Estimated by a model fitted to DFT

Within ML-DFT (r2SCAN), diffusion of the Ta_{B}-V_{B} complex in zinc-blende boron monoarsenide (singly negative) is found to have a migration barrier of 3.78 eV.
Ag on Si's site next to Bi on Si's site in diamond cubic Si in Fd-3m was studied in ML-estimated hybrid DFT (HSE06), where its binding energy of the complex ((Ag_{Si}-Bi_{Si})^{•} from Ag_{Si}^{×} + Bi_{Si}^{•}, isolated defects minus complex) equals 0.38 eV.